Wherever a method is named below, the value is a machine-learned estimate of what it would give, not a calculation or measurement. Some random noise has been added.

Within the ML-r2SCAN approximation, the interfacial dopant segregation energy for substitutional beryllium on the Ge site placed at the PtSi (MnP type)-on-Ge(110) interface (remark: an idealized interface) takes the value -1.4 eV.
What does ML-r2SCAN give for the segregation energy (dopant energy at the best interface site minus that inside the semiconductor) of one chlorine atom in an interstitial position at the interface between Gd3Si5 (AlB2 type with ordered vacancies) and Si(110) (remark: an idealized interface)? -6.2 eV.
The value we adopt for the ML-r2SCAN dopant segregation energy of substitutional selenium at the Ge(001) face beneath a layer of NbN (remark: an idealized interface) is -2.4 eV.
Next is a single molybdenum interstitial at the interface of Tl on SiGe(001) (remark: an idealized interface), where ML-r2SCAN puts the interface segregation energy (referenced to the dopant inside the semiconductor, negative if the best interface site attracts it) at -0.86 eV.
The table lists the ML-r2SCAN minimum segregation energy (interface minus semiconductor interior, at the most favourable site) for the Co_i defect in the interfacial region of Mg (hcp)/SiGe(110) (remark: an idealized interface) as -1.55 eV.
Property: best-site segregation energy (interface minus semiconductor interior); system: molybdenum at an interstitial site at the plane of contact between Ir2Si and Si(111) (remark: an idealized interface); ML-r2SCAN value: about -1.8 eV.
The entry for a single gold interstitial at the interface that SiGe(110) forms with Ru2Si (remark: an idealized interface) records the ML-r2SCAN bulk-to-interface segregation energy as -2.2 eV.
Modelling substitutional antimony on the Si site at the SiGe(001) face beneath a layer of IrSn2 (relaxed from COD 9009019) (remark: an idealized interface) with ML-r2SCAN, one finds that the solute segregation energy (energy with the dopant at its preferred interface site less that with it in the semiconductor) is -1.0 eV.
For the best-site segregation energy (interface minus semiconductor interior) for selenium substituting for Ge at the interface of HfGe2 on Ge(001) (remark: an idealized interface), the ML-r2SCAN value is -3.71 eV.
Density functional theory with ML-r2SCAN puts the segregation energy per atom (most stable interface position minus a position inside the semiconductor) for the indium-on-Si substitution at the buried interface of PtSn2-covered Si(001) (remark: an idealized interface) at -2.1 eV.
What does ML-r2SCAN give for the energy of segregation (dopant at the optimal interface site minus dopant in the semiconductor) of the ScGe (CrB type)/Si(001) heterointerface hosting the Mn_i defect (remark: an idealized interface)? -1.99 eV.
What does ML-r2SCAN give for the segregation energy per dopant atom of the Ni3Ge (Cu3Au type)/Si(111) heterointerface hosting beryllium on a host lattice site (remark: an idealized interface)? -2.1 eV.
The ML-r2SCAN result for the dopant segregation energy (positive if the dopant prefers the semiconductor interior to every interface site) of the Cr/Ge(111) heterointerface hosting the P_Ge substitutional defect (remark: an idealized interface) is -1.9 eV.
The ML-r2SCAN interface segregation energy (lowest-energy interface site minus semiconductor bulk site) for the a-HfO2/Si(001) heterointerface hosting indium on the Si sublattice (remark: an idealized interface; a learned potential made the glass) is 0.2 eV.
Applied to an interface between PtGe2 and Si(110) containing palladium at an interstitial site (remark: an idealized interface), ML-r2SCAN gives the segregation energy per dopant atom as -1.0 eV.
In ML-r2SCAN, the best-site segregation energy (interface minus semiconductor interior) associated with a substitutional boron atom at the interface that Si(111) forms with TiB2 (remark: an idealized interface) is -0.2 eV.
